Estimates, from a fitted model

# ML-estimated band gap [eV]; ML-estimated Debye temperature θ_D [K]; ML-estimated tensile modulus [GPa]; ML-estimated static dielectric constant; ML-estimated high-frequency dielectric constant
Cu$_{0.66}$Li$_{0.34}$In$_{5}$S$_{8}$ = 1.7 255 60 14.5 6.6
Mg$_{6.58}$Cd$_{0.42}$ZnTe$_{8}$ = 2.9 193 35.3 7.9 5.3
CdNaN (Pnma, #62) = 0.9 341 97 16.2 6.9
Cu$_{1.77}$Ag$_{0.23}$ZnGeSe$_{4}$ = 1.3 258 72 11.7 8.8
Co$_{2}$Tb$_{4}$S$_{9}$ = 1.2 306 100 16.2 7.8
Ga2HgGeO6 = 3.5 375 133 11.3 3.73
Yb0.38VLu0.62O4 (I41/amd) = 3.6 412 154 11.3 3.87
ScSbPdO$_{6}$ = 2.0 518 221 14.5 5.4
YBa$_{2}$K$_{4}$S$_{8}$P = 3.1 234 39.7 9.8 4.03
LaNaP2S8Y2 = 2.5 290 60 14.0 6.0
Si$_{0.6}$C$_{0.4}$ = 2.0 998 359 11.1 7.6
In2.9Ca0.1GaO6 = 3.6 444 181 11.5 3.88
B$_{0.14}$Sb$_{1.86}$Se$_{2.73}$S$_{0.27}$ = 1.2 167 31.3 67 13.6
SnZr$_{0.76}$Ti$_{0.24}$Se$_{3}$ = 0.8 198 45.2 42.1 11.7
Na2Ga0.5In1.5GeSe6 = 2.5 175 27.7 9.3 5.2
AgCe₂RbSe₄ = 1.6 182 47.8 12.4 5.5
CsAs0.85Sb0.15S2 = 2.4 146 18.3 11.1 4.59
Mo$_{2}$Nd$_{2}$O$_{9}$ = 3.4 362 110 15.5 4.39
SnAg$_{2}$CaSe$_{3}$S (P1, #1) = 1.5 165 33.1 13.8 7.2
RbGeB$_{2.91}$O$_{7}$N$_{0.09}$ = 5.6 456 91 5.9 2.48
Pb$_{7}$Cu$_{2}$Mn$_{5}$O$_{20}$ (R-3m, #166) = 1.4 293 111 47.6 7.4
Sc$_{0.9}$Sr$_{0.1}$ZnO$_{3}$ = 4.0 556 188 19.5 4.18
Nb$_{3}$NaBa$_{2}$O$_{10}$ = 3.4 419 156 55 4.44
RbCd$_{4}$In$_{0.2}$Ga$_{4.8}$Te$_{12}$ = 1.6 162 35.7 11.2 7.6
Nb$_{10}$Se$_{40}$Br$_{3}$ = 1.0 182 34.6 11.1 8.0
NdV$_{2}$GdO$_{8}$ = 3.5 385 117 11.9 4.06
ScLu$_{5}$S$_{9}$ = 2.5 269 90 15.6 6.0
Ge$_{3}$NiRb$_{2}$S$_{8}$ = 2.3 224 33.9 8.4 4.50
Sm0.92Dy0.08NbO4 = 4.8 420 154 19.0 4.58
ScAgGeO4 (Imma) = 3.4 398 118 11.5 3.78
Tm$_{0.08}$Ho$_{0.92}$VO$_{4}$ = 3.7 421 142 11.1 3.99
CuSePO = 1.8 266 59 23.2 9.2